Calculated results with some random noise added

θ-Al2O3, N at an O site next to a missing Al atom by approximate HSE06 (remark: N_O–v_Al(+2) can rearrange into a lower defect; N_O–v_Al can rearrange into a lower defect) → location of ε(+3/+2) above the valence band edge 1.06 eV
polar orthorhombic HfO2, Si replacing a Hf atom paired with Ti in place of one Hf atom by approximate HSE06 (remark: the host may rearrange around Si_Hf–Ti_Hf(+2)) → position of the +2/+1 level above the VBM 0.47 eV